# Output of a DFT surrogate for materials that may not exist (not calculations)

ML-r²SCAN+rVV10 with HSE06 band edges predicts that an arsenic vacancy in K₇NbAs₄ in No. 31 (growth conditions giving the lowest defect formation energy) (remark: further charges may be stable) has a formation energy with Fermi level at valence band top (charge 0) of 1.58 eV.
ML-r²SCAN with HSE06 band edges predicts that a fluorine atom occupying an oxygen lattice site in BaSr₂O₃ in No. 71 (growth conditions giving the lowest defect formation energy) (remark: further charges may be stable) has a formation energy with Fermi level at valence band top (charge 0) of 1.01 eV.